Na3P15Ir2S2O4 (Pnma) by ML-r²SCAN+rVV10 => maximum atomic magnetic moment μ_max 0.240 Bohr magnetons
rhombohedral KEuF3 (R-3c) by ML-DFT (r2SCAN) => cohesive energy E_c 4.69 eV per atom
Co6NiPd (C2/m) by ML-DFT (r2SCAN) => R(650 nm) 67.6 %
In0.5Al0.125Ga0.375As/In0.3125Ga0.6875As0.25P0.75 interface (substrate: GaAs(001)) by ML-HSE06 + spin-orbit coupling => predicted energy gap of In0.3125Ga0.6875As0.25P0.75 1.74 eV
tetragonal Zr4TbN4 (I4/m) by ML-r²SCAN+rVV10 => Young's modulus 316 GPa
trigonal W6B2C (P312) by ML-DFT (r2SCAN) => R_min at the reflectivity dip 51.3 %
CsGaO (I4/mmm) by ML-r²SCAN and r²SCAN+rVV10 => highest polar LO phonon frequency 605 cm^-1
Pr7Zn4Te7Au3 (Pmm2) by ML-DFT (r2SCAN) => upper limit of the phonon spectrum 176 cm^-1
orthorhombic Y9Al4Ga6Ni9Ag2 (Cmcm) by ML-DFT (r2SCAN) => RMS Fermi velocity 2.96 ×10⁵ m/s
RbEuGeO4 (P212121) by ML-r²SCAN+rVV10 => incompressibility K 68 GPa
orthorhombic Ca3NP4 (Immm) by ML-DFT (r2SCAN) => R_min at the reflectivity dip 23.3 %
rhombohedral Ca3FePdO6 (R-3c) by ML-r²SCAN+U => magnetic ordering temperature in the mean-field approximation 71 K
orthorhombic PtMg2In4 (Cmmm) by ML-DFT (r2SCAN) => Drude plasma energy (maximum over directions) 6.72 eV
tetragonal La6Al10ZnGa10Rh3 (P-4m2) by ML-DFT (r2SCAN) => real dielectric function ε_1(633 nm) -2.4
orthorhombic BaFe2 (Imma) by ML-DFT (r2SCAN) => Debye-averaged speed of sound 1.66 km s⁻¹
rhombohedral BaSrCuSi (R3m) by ML-r²SCAN+rVV10 => density of states at the Fermi level 0.706 per eV per atom
Rh3Co4 (Cm) by ML-DFT (r2SCAN) => ħω_p,min 4.32 eV
CuZn4Al (I4/mcm) by ML-DFT (r2SCAN) => R(650 nm) 75.4 %
monoclinic Mg5Ga5Co2 (C2/m) by ML-DFT (r2SCAN) => R(550 nm) 61.1 %
MoSiBr (F-43m) by ML-DFT (r2SCAN) => D_calc 5.35 g/cc
tetragonal Mn2V12Fe6Pd (P4/mmm) by ML-DFT (r2SCAN) => absolute value of the spin polarization at E_F 20.6 %
Ba2CaSc4In3P2 (I4/mmm) by ML-DFT (r2SCAN) => cohesive energy E_c 3.92 eV per atom
amorphous Bi-Ta-Mg-O-N (cation ratio Bi:Ta:Mg = 63:22:15, N/(N+O) = 0.49) by ML-r²SCAN+rVV10 (remark: a learned potential made the glass) => average nearest-neighbor bond length 2.259 Å
triclinic Ba4LaTbAl2Se10 (P-1) by ML-r²SCAN+rVV10 => energy separation ΔE to the next valence band 0.005 eV